Surrogate-model predictions

The Ti_Zr-N_i pair in monoclinic ZrO2 [P21/c] was studied in estimated HSE06 (remark: shallow levels aren't counted), where its transition level above valence band (+2/+1) equals 1.97 eV.

A Ge atom occupying a Ga site next to a Co_i interstitial in wurtzite GaN [P63mc] was studied in surrogate HSE06 (remark: shallow levels aren't counted), where its transition level above valence band (+3/+2) equals 0.75 eV.

One Na atom in place of a host Y atom and Sr substituting for Y side by side in C-type Y2O3 was studied in ML-HSE06 (remark: shallow levels aren't counted), where its ε(-2/-3) − E_V equals 1.54 eV.

Fe on the Ga sublattice in the first coordination shell of Hf at a site normally held by Ga in zinc-blende GaAs was studied in ML-estimated HSE06 (remark: shallow levels aren't counted), where its E(+1/0) − E_VBM equals 0.22 eV.

Potassium on the aluminum site paired with interstitial oxygen in wurtzite AlN [P63mc] was studied in ML-HSE06 (remark: shallow levels aren't counted), where its +2/+1 charge-state transition energy above the VBM equals 0.41 eV.

The nearest-neighbour pair of the Ge-on-Si substitution and a single Si interstitial in alpha-quartz SiO2 was studied in ML-HSE06 (remark: shallow levels aren't counted), where its -1/-2 level, VBM-referenced equals 7.39 eV.

Bi on C's site next to Pd on C's site in 3C-SiC was studied in ML-HSE06 (remark: shallow levels aren't counted), where its thermodynamic +3/+2 level above the valence band equals 0.11 eV.

Within estimated HSE06, C on Sc's site next to Cl on O's site in bixbyite Sc2O3 (remark: shallow levels aren't counted) is found to have a E(-2/-4) − E_VBM of 4.92 eV.